These calculated values have been blurred a little, so none is exact

InGaZnO4 [P2/m], Al_Ga-N_O pair, an ordered alloy
functional: approximate HSE06
complex binding energy, Al_Ga(0) + N_O(-1) → Al_Ga–N_O(-1): -0.57 eV

Al2O3, interstitially diffusing Mo, q = +2, corundum, unpaired electrons: 2
functional: approximate r2SCAN
remark: 1 of the search's elastic bands or relaxations gave no result, which could hide a lower path
long-range migration barrier (along [0 0 1]): 3.26 eV

β-Ga2O3 [C2/m], first-neighbour pair formed by substitutional Sn on the Ga site and one H atom in an interstitial position
functional: approximate HSE06
pair binding energy at total charge +2: -0.44 eV

bulk 2H-WS2, C_S-Nb_W complex
functional: approximate HSE06
binding energy evaluated at the conduction band's bottom: -1 eV

diamond cubic Si [Fd-3m], Sn-on-Si substitution and a single H interstitial side by side
functional: approximate HSE06
binding energy (attraction positive) for Sn_Si(0) + H_i(+1) → Sn_Si–H_i(+1): -0.21 eV

4H-SiC, S occupying one C site immediately neighbouring substitutional S on the C site
functional: approximate HSE06
binding energy (positive if they attract) (between neutral defects): 0.54 eV

ZnS, Al on interstitial sites in charge state +3, zinc-blende
functional: approximate r2SCAN
remark: In r2SCAN a form with the displaced host atom further from the guest, or the host further rearranged, lies up to 0.3 eV below the lowest compact form
rate-limiting migration barrier (in all three dimensions): 1.28 eV

2H-MoS2 [P63/mmc], substitutional P on the S site and the Re-on-Mo substitution on neighbouring sites
functional: approximate HSE06
remark: the donor level of Re_Mo is probably too deep
pair binding energy for a Fermi level at the conduction band's bottom: 0.53 eV

quartz (SiO2) [P3221], C_O-K_i pair
functional: approximate HSE06
CBM-referenced depth of ε(+1/0): 4.61 eV

zircon-type HfSiO4, empty Hf lattice site as a nearest neighbour of Si substituting for Hf
functional: approximate HSE06
remark: the host may rearrange around Si_Hf–v_Hf(+1)
position of the +1/0 level above the VBM: 0.41 eV

ZB GaAs, nearest-neighbor pair of boron at a gallium site and arsenic replacing a gallium atom
functional: approximate HSE06
binding energy (positive if they attract) (between neutral defects): 0.13 eV

HfO2 [Pca21], complex of Al on the Hf site and F on the O site
functional: approximate HSE06
binding energy (positive if they attract) (Al_Hf(-1) + F_O(-1) → Al_Hf–F_O(-2)): 0.52 eV